Estimates, from a fitted model

# ML-estimated Poisson ratio; ML-estimated bulk modulus [GPa]; ML-estimated formation enthalpy [eV/atom]
ZrNbHfN: 0.29, 172, -1.04
NaSeBr5: 0.28, 11.6, -0.63
Ca4Fe3Ni3H15N5: 0.24, 62, -0.47
La2SrAl2O7: 0.25, 160, -3.62
Zr3AlC [Pm-3m]: 0.24, 126, -0.69
AlCo0.15Ni0.85: 0.28, 158, -0.62
Cr2CoGe: 0.27, 164, -0.16
Nb2Te2O7: 0.25, 66, -2.03
Ba2Cu3P7: 0.26, 68, -0.60
NiTi3Al: 0.27, 125, -0.39
Ho0.5Tb0.5: 0.26, 40.5, -0.07
Sr8C4Br9N7: 0.32, 35.8, -1.59
Ba0.42Co4P8.54Sn3.46: 0.23, 117, -0.40
Lu2Zr2O7: 0.27, 171, -3.80
K0.15Rb0.85F [Fm-3m]: 0.28, 28.5, -2.89
Er3NO2: 0.24, 163, -2.81
NaLiSi2O5: 0.22, 60, -2.91
Co0.21Fe0.79Sn: 0.29, 92, -0.06
NaLaTe2: 0.27, 28.0, -1.57
Fe3Hf: 0.29, 156, -0.21